Predictions of a model fitted to DFT for materials that may not exist:

[ML-HSE] Ba3Ti2O7 (Fmm2), Hf on Ti's site (remark: further charges may be stable): (0/+1) defect level above the top of the valence band = 0.42 eV
[ML-PBE0] ZnO (P6_3mc), Li incorporated on the Zn sublattice (remark: further charges may be stable): (0/+1) defect level above the top of the valence band = 0.23 eV
[ML-r2SCAN with HSE06 band edges] Ba2Si (Pnma), Ge incorporated on the Si sublattice (remark: further charges may be stable): (0/+1) defect level above the top of the valence band = 0.10 eV
[ML-DD-RSH-CAM] Sr2ZrO3F2 (P4/nmm), O vacancy (remark: further charges may be stable): (0/+1) defect level above the top of the valence band = 5.40 eV
[ML-r2SCAN+rVV10 with HSE06 band edges] K4In3GaP4 (Pm), P-on-Ga antisite defect (remark: further charges may be stable): (0/+1) defect level above the top of the valence band = 0.53 eV
[ML-HSE] Cu2HgGeSeS3 (Cm), Mg incorporated on the Cu sublattice (remark: further charges may be stable): (0/+1) defect level above the top of the valence band = 0.91 eV
[ML-r2SCAN with HSE06 band edges] MgSiP2 (Pna21), Al on Mg's site (remark: further charges may be stable): (0/+1) defect level above the top of the valence band = 2.36 eV
[ML-r2SCAN with HSE06 band edges] LiAuF4 (C2/c), S incorporated on the F sublattice (remark: further charges may be stable): (0/+1) defect level above the top of the valence band = 1.92 eV
[ML-HSE] Y9InSi3S21 (R3), Si-on-Y antisite defect (remark: further charges may be stable): (0/+1) defect level above the top of the valence band = 1.96 eV
[ML-r2SCAN with HSE06 band edges] MgZnS2 (Pmc21), Fe on Mg's site (remark: further charges may be stable): (0/+1) defect level above the top of the valence band = 1.41 eV
[ML-r2SCAN+rVV10 with HSE06 band edges] LaMg3Bi3 (R-3), C on Mg's site (remark: further charges may be stable): (0/+1) defect level above the top of the valence band = 0.21 eV
[ML-HSE] TaCN3 (Pnma), missing C atom (remark: further charges may be stable): (0/+1) defect level above the top of the valence band = 1.48 eV
[ML-r2SCAN with HSE06 band edges] GeO2 (Pbcn), H interstitial defect (remark: further charges may be stable): (0/+1) defect level above the top of the valence band = 3.97 eV
[ML-DD-RSH-CAM] KTbS2 (R-3m), K self-interstitial (remark: further charges may be stable; 4f levels left out): (0/+1) defect level above the top of the valence band = 3.90 eV
[ML-r2SCAN with HSE06 band edges] LuTaO4 (I4_1/a), F incorporated on the O sublattice (remark: further charges may be stable): (0/+1) defect level above the top of the valence band = 4.70 eV
[ML-HSE] CaTiTeO6 (P312), Nb incorporated on the Ti sublattice (remark: further charges may be stable): (0/+1) defect level above the top of the valence band = 3.56 eV